Calculated results with some random noise added

approximate HSE06 run on silicon, complex of a Pt atom occupying a Si site and a C_i interstitial (remark: Pt_Si–C_i can rearrange into a lower defect) finished: binding energy of the complex formed via Pt_Si(-1) + C_i(0) → Pt_Si–C_i(-1) = 1.99 eV
approximate HSE06 run on zinc-blende InP, complex of phosphorus replacing an indium atom and phosphorus in place of one indium atom finished: binding energy (positive if they attract) (P_In(+1) + P_In(+1) → P_In–P_In(+2)) = 1.02 eV
approximate HSE06 run on bixbyite In2O3 in Ia-3, Zr_In substitutional defect in the first coordination shell of the W_In substitutional defect finished: binding energy of the +4 complex = -0.42 eV
approximate HSE06 run on zinc-blende GaAs, As substituting for Ga and an interstitial H atom side by side finished: charge-neutral pair binding energy = 1.87 eV